Surrogate-model predictions for materials that may not exist:

rubidium hexachlorotechnetate(IV) (space group Fm-3m, no. 225) by ML-DD-r2SCANH with spin-orbit coupling → predicted bandgap 4.44 eV
Ir3PdCa2Sb4 (space group P-4m2, no. 115) by ML-HSE → predicted bandgap 0.00 eV
MnInH9C13NCl5 (space group P2_1/c, no. 14) by ML-HSE → predicted bandgap 2.99 eV
Ba9Ge5 (space group R-3, no. 148) by ML-HSE → predicted bandgap 0.28 eV
NaBr (space group P63/mmc) by ML-DD-r2SCANH with spin-orbit coupling → predicted bandgap 7.11 eV
ZnRuSi4 (space group I4/mcm, no. 140) by ML-HSE → predicted bandgap 0.00 eV
ZnNp6Se5 (space group C2/m, no. 12) by ML-HSE → predicted bandgap 0.00 eV
Dy2OC2N4 (space group P1, no. 1) by ML-HSE (remark: 4f levels left out) → predicted bandgap 4.23 eV
TaRu2Ba3O9 (space group P6_3/mmc, no. 194) by ML-HSE → predicted bandgap 0.97 eV
Zn6Al2Y4Se15 (space group Cm, no. 8) by ML-DD-RSH-CAM with spin-orbit coupling → predicted bandgap 2.38 eV
U2Na2SiO8F2 (space group I4_1/amd, no. 141) by ML-HSE → predicted bandgap 4.26 eV
CdBeScPO4F4 (space group I-4m2, no. 119) by ML-HSE → predicted bandgap 6.12 eV
ZrZnN2 (space group P2_12_12, no. 18) by ML-HSE → predicted bandgap 3.02 eV
SnGaAu5 (space group P4/mmm, no. 123) by ML-HSE → predicted bandgap 0.00 eV
Ta3Ti10Sc3Cu8O40 (space group P6_3/m, no. 176) by ML-HSE → predicted bandgap 3.32 eV
CdMg2As2 (space group Pmma, no. 51) by ML-evGW0 → predicted bandgap 1.44 eV
CuP2AsF6 (space group P2_12_12_1, no. 19) by ML-DD-r2SCANH with spin-orbit coupling → predicted bandgap 5.52 eV
MnCrNbO6 (space group R-3m, no. 166) by ML-HSE → predicted bandgap 2.30 eV
NiAg2Ba2O2S2 (space group I4/mmm, no. 139) by ML-HSE → predicted bandgap 1.78 eV
K2PdO2 (space group Immm) by ML-HSE → predicted bandgap 3.18 eV
Pb2Nd2O7 (space group Fd-3m, no. 227) by ML-GW (G0W0 from r2SCAN) (remark: 4f levels left out) → predicted bandgap 2.53 eV
C13H9NO2 (space group P2_1, no. 4) by ML-HSE → predicted bandgap 3.40 eV
CuFe(CO3)2 (space group P-1) by ML-HSE → predicted bandgap 2.57 eV
AgHg2InSe4 (space group I-42m) by ML-DD-RSH-CAM with spin-orbit coupling → predicted bandgap 0.58 eV
ordered BeGeSb0.125As0.375P1.5 (space group C2, no. 5) by ML-HSE → predicted bandgap 1.32 eV
AgH7C5O2 (space group P2_1/c, no. 14) by ML-HSE → predicted bandgap 4.20 eV
GeP9 (space group C2/m, no. 12) by ML-GW (G0W0 from HSE06) → predicted bandgap 1.75 eV
germanium carbide (space group Iba2, no. 45) by ML-HSE → predicted bandgap 2.49 eV
BaGeO4 (space group Pna2_1, no. 33) by ML-HSE → predicted bandgap 5.09 eV
Be2CdTe3 (space group Imm2, no. 44) by ML-HSEsol → predicted bandgap 2.48 eV
GeSi2Te5 (space group R3) by ML-HSE → predicted bandgap 1.24 eV
LuK3Si3O9 (space group Pmn2_1, no. 31) by ML-HSE → predicted bandgap 5.95 eV